compound & method & remark & electron barrier [eV] \\
\hline
Zr$_{2}$Si–SiGe(110) interface & ML-r2SCAN with HSE06 band edges & this method failed a lab check & 0.56 \\
TaNi$_{2}$–BeTe(110) interface & ML-r2SCAN with HSE06 band edges & this method failed a lab check & 1.65 \\
MoB–ZnS(110) interface & ML-r2SCAN with HSE06 band edges & this method failed a lab check & 1.37 \\
NbCrN–N-terminated diamond(100) interface & ML-r2SCAN with HSE06 band edges & this method failed a lab check & 3.45 \\
Sc$_{3}$CoC$_{4}$–In$_{2}$AsP(001) interface & ML-r2SCAN with HSE06 band edges & this method failed a lab check & -0.23 \\
ScGe–diamond(100) interface & ML-r2SCAN with HSE06 band edges & this method failed a lab check & 4.04 \\
ZrZn$_{2}$–GaN(000$\bar{1}$) interface & ML-r2SCAN with HSE06 band edges & this method failed a lab check & 0.93 \\
ReB2 on InGaP2(001) & ML-r2SCAN with HSE06 band edges & this method failed a lab check & 0.73 \\